Values estimated by a neural network:

Compound; Symmetry; Theory; Lowest photon energy with direct absorption coefficient α_dir ≥ 1 μm⁻¹ [eV]
rhombohedral AgIrF₆; R3̄; ML-r2SCAN shifted to the HSE06 gap; 1.6
cubic Ag₂NaScCl₆; Fm3̄m; ML-r2SCAN+rVV10 shifted to the HSE06 gap; 4.7
monoclinic K₂PrSbS₄; C2; ML-r2SCAN shifted to the HSE06 gap; 2.5
triclinic MgGe₃TiO₈; P1; ML-r2SCAN+U shifted to the HSE06 gap; 3.6
Mg3Zn3S3N3Cl4; Pmn21; ML-r2SCAN shifted to the HSE06 gap; 2.5
Ge8H12O5; P-1; ML-r2SCAN+rVV10 shifted to the HSE06 gap; 4.1
rhombohedral FrRb₂SnGe₂Br₉; R3m; ML-r2SCAN+rVV10 shifted to the HSE06 gap; 1.7
tetragonal Rb₂AgAuBr₆; I4/mmm; ML-r2SCAN+rVV10 shifted to the HSE06 gap; 0.9